Machine-learning estimates, not calculations

| formula | theory | remark | work of separation [J/m²] |
|---|---|---|---|
| AlGaAs2(100) [P-4m2] [zincblende (110)]/LaSF(001) [P4/nmm] | estimated r2SCAN+rVV10 | - | 0.5 |
| Fm-3m NaCl(100) on Fm-3m K2SnCl6(110) | estimated r2SCAN+rVV10 | - | 0.11 |
| P6/mmm HfB2(10-11) on Pm-3m TlBr(110) | estimated r2SCAN+rVV10 | this method failed a lab check: work of separation | 0.96 |
| Co(100) [Fm-3m]/Na(111) [Im-3m] | estimated r2SCAN+rVV10 | - | 1.42 |
| ScSe(100) [Fm-3m]/Ir3Si(001) [I4/mcm] | estimated r2SCAN+rVV10 | - | 3.4 |
| PdSb2(100) [Pa-3]/Ga2O3(100) [C2/m] | estimated r2SCAN+rVV10 | this method failed a lab check: work of separation | 0.38 |
| Pnma LaBO3(101) on I-42d CuAlS2(110) | estimated r2SCAN+rVV10 | - | 0.86 |
| Tb2O2Te(101) [I4/mmm]/Si(110) [Fd-3m] | estimated r2SCAN+rVV10 | - | 1.19 |
| Ba3SnO(111) [Pm-3m]/Zr(0001) [P63/mmc] | estimated r2SCAN+rVV10 | - | 2.23 |
| CoGe(110) [C2/m]/MgAu(100) [Pm-3m] | estimated r2SCAN+rVV10 | - | 2.45 |
| SrAg5(0001) [P6/mmm]/TaS2(0001) [P63/mmc] | estimated r2SCAN+rVV10 | - | 1.83 |
| Sr3SiO(100) [Pnma]/InGaP2(100) [P-4m2] [zincblende (110)] | estimated r2SCAN+rVV10 | - | 1.06 |
| Nb3Al2C(110) [P4132]/V3Sb(110) [Pm-3n] | estimated r2SCAN+rVV10 | - | 5.4 |
| TaB2(10-11) [P6/mmm]/MoP(10-11) [P-6m2] | estimated r2SCAN+rVV10 | - | 4.03 |
| SmRh(110) [Pm-3m]/Mo2GaC(10-12) [P63/mmc] | estimated r2SCAN+rVV10 | - | 3.14 |
| Cu2GeTe3(010) [Imm2]/Ru(10-11) [P63/mmc] | estimated r2SCAN+rVV10 | - | 2.37 |